Surrogate-model predictions

| formula | method | remark | work of separation [J/m²] |
|---|---|---|---|
| vanadium aluminum carbide (0001) [P63/mmc] grown on bismuth vanadate (11-1) [C2/c] | surrogate r2SCAN+rVV10 | this method failed a lab check: work of separation | 2.8 |